Surrogate-model predictions

alpha-Al₂O₃, C on the O site neighboring Li on the Al site (CO–LiAl)
functional: ML-estimated HSE06
remark: shallow levels aren't counted
ε(1+/0) − Ev: 3.27 eV

monoclinic HfO₂, B on the Hf site neighboring Nb on the Hf site (BHf–NbHf)
functional: ML-predicted HSE06
remark: shallow levels aren't counted
ε(1-/2-) − Ev: 4.65 eV